However they are worded, all statements below give machine-learned estimates of the named method's results, not calculations or measurements. Some random noise has been added.

With exchange and correlation described by estimated r²SCAN, the relaxed work of separation (impurity left on the energetically preferred surface) for the Pt(111)-on-La-terminated La$_{2}$SiO$_{5}$(010) interface carrying 8.1 atoms of Ti per square nanometre (remark: not checked against measurements) is 1.2 J m⁻².
Based on estimated r²SCAN, the work of adhesion (energy per area to part the interface into relaxed surfaces, leaving the impurity where the energy is lower) for Pd$_{2}$Si(0001) covered first with B at an areal density of 9.7 nm^-2 and then with Bi(0001) (remark: not checked against measurements) is estimated at 0.3 J m⁻².
The estimated r²SCAN prediction for the relaxed adhesion energy (work per area to split the interface, minimized over which surface keeps the impurity) of Ag(111) on ReB$_{2}$(11-20) with an amount of N equivalent to 0.95 ML between them (remark: not checked against measurements) is about 0.6 J m⁻².
Based on estimated r²SCAN, the relaxed separation work (lower of the values for leaving the impurity on the film or on the substrate) for an overlayer of Pt(111) on α-cristobalite-type SiO$_{2}$(001) with N at a coverage of 0.65 ML at the buried interface (remark: not checked against measurements) is estimated at 0.36 J m⁻².
